Machine-learning estimates, not calculations

estimated r2SCAN+rVV10 predicts that the cubic Ti3AlN(100)/rhombohedral Y6WO12(11-20) interface (remark: this method failed a lab check: work of separation) has a work of separation W_sep of 1.6 J/m². estimated r2SCAN+rVV10 gives the trigonal Ti6O(0001)/hexagonal MgMoN2(0001) interface (remark: this method failed a lab check: work of separation) a work of separation W_sep of 2.3 J/m². estimated r2SCAN+rVV10 predicts that the cubic LaPd3(111)/hexagonal NbB2(0001) interface has a work of separation W_sep of 3.8 J/m². estimated r2SCAN+rVV10 predicts that the tetragonal Ca4Bi2O(001)/tetragonal YPO4(110) interface has a work of separation W_sep of 0.5 J/m². estimated r2SCAN+rVV10 predicts that Pm-3m CsBr(110) on Cc Cu2SiS3(010) has a work of separation W_sep of 0.3 J/m². estimated r2SCAN+rVV10 predicts that the orthorhombic AuSn4(001)/hexagonal Os(0001) interface has a work of separation W_sep of 2.7 J/m². estimated r2SCAN+rVV10 predicts that the hexagonal Co(10-10)/tetragonal Ta2B(211) interface has a work of separation W_sep of 4.6 J/m². estimated r2SCAN+rVV10 gives Pnnm PtGe2(110) on P4/mmm CuAu(001) a work of separation W_sep of 2.8 J/m². estimated r2SCAN+rVV10 predicts that the cubic LaNi2(111)/hexagonal Hf5Si3(0001) interface has a work of separation W_sep of 3.3 J/m². estimated r2SCAN+rVV10 predicts that P-4m2 InGaAs2(100) [zincblende (110)] on Pa-3 RuSe2(100) has a work of separation W_sep of 1.1 J/m². estimated r2SCAN+rVV10 predicts that the cubic NdMg2(111)/hexagonal V2AlC(0001) interface has a work of separation W_sep of 3 J/m². estimated r2SCAN+rVV10 predicts that the monoclinic Ba2TiO4(010)/tetragonal TbVO4(110) interface has a work of separation W_sep of 1.1 J/m². estimated r2SCAN+rVV10 predicts that Cmcm ScGe2(010) on Fddd RuGa2(111) (remark: this method failed a lab check: work of separation) has a work of separation W_sep of 2.4 J/m². estimated r2SCAN+rVV10 gives C2/c Cu6Sn5(110) on P63/mmc Hf(0001) a work of separation W_sep of 3.2 J/m². estimated r2SCAN+rVV10 gives the cubic NiSi2(110)/hexagonal Mg(0001) interface a work of separation W_sep of 1.7 J/m². estimated r2SCAN+rVV10 predicts that the orthorhombic PtGe(001)/tetragonal ZnSiAs2(100) interface (remark: this method failed a lab check: work of separation) has a work of separation W_sep of 1.5 J/m².